Formula, Space group, Method, 589 nm birefringence
orthorhombic Cs2HoNpS8, "Cmmm, #65", ML-r2SCAN shifted to the HSE06 gap, 0.61
HgMgF6, C2/m, ML-r2SCAN shifted to the HSE06 gap, 1.12
orthorhombic SrAgLaSe3, "Pnma, #62", ML-r2SCAN shifted to the HSE06 gap, 0.056
hexagonal BaSr2N6O18, "P6_3/mcm, #193", ML-r2SCAN shifted to the HSE06 gap, 0.157
monoclinic C7H6AuCl3S2, "Cc, #9", ML-r2SCAN+rVV10 shifted to the HSE06 gap, 0.50
triclinic Cs6Al3In3B2S14, "P-1, #2", ML-r2SCAN+rVV10 shifted to the HSE06 gap, 0.108
monoclinic Mg4TeS3, "Pm, #6", ML-r2SCAN+rVV10 shifted to the HSE06 gap, 0.031
trigonal LiAgPdCl6, "P-31c, #163", ML-r2SCAN shifted to the HSE06 gap, 0.28